{"formula": "CsK2PrSb2O6", "sg": "P-3, #147", "xc": "ML-r²SCAN+rVV10", "electron band mass [m0]": 1.01}
{"formula": "MgRuF6", "sg": "P-6", "xc": "ML-r²SCAN+U", "electron band mass [m0]": 26.3}